Surrogate-model predictions

{"formula": "FeNi(001)/InP(110)", "xc": "ML-r2SCAN+rVV10", "remark": "this method failed a lab check: work of separation", "separation work [J/m^2]": 2.4}
{"formula": "Fd-3m Pd13Te3(100) on Cmcm InBr(010)", "xc": "ML-r2SCAN+rVV10", "remark": "this method failed a lab check: work of separation", "separation work [J/m^2]": 1.43}
{"formula": "MgAu(110)/HfS2(0001)", "xc": "ML-r2SCAN+rVV10", "remark": "this method failed a lab check: work of separation", "separation work [J/m^2]": 0.67}
{"formula": "MgCu2(111)/NiB(010)", "xc": "ML-r2SCAN+rVV10", "separation work [J/m^2]": 2.96}
{"formula": "W(110)/ruthenium diboride-type OsB2(210)", "xc": "ML-r2SCAN+rVV10", "remark": "this method has passed no lab check, and failed one on pairs that react", "ideal work of separation (W_sep) [J/m^2]": 4.72}
{"formula": "BaNbO3(100)/LaZn5(10-10)", "xc": "ML-r2SCAN+rVV10", "separation work [J/m^2]": 2.29}
{"formula": "Cu(001)/MnP-type NiGe(011)", "xc": "ML-r2SCAN+rVV10", "remark": "this method has passed no lab check, and failed one on pairs that react", "ideal work of separation (W_sep) [J/m^2]": 2.6}
{"formula": "NbGa3(001)/Ti3O(0001)", "xc": "ML-r2SCAN+rVV10", "separation work [J/m^2]": 4.12}